Estimates, from a fitted model

Short answer: ML-estimated highest zone-centre phonon frequency of YOI is 514 cm⁻¹.

The ML-estimated highest phonon frequency exhibited by GdMo$_{16}$O$_{44}$ is 117 meV.

The room-temperature ML-estimated highest optical phonon frequency of Ag$_{16}$F$_8$I$_2$Cl$_2$S$_2$ is 390 cm⁻¹.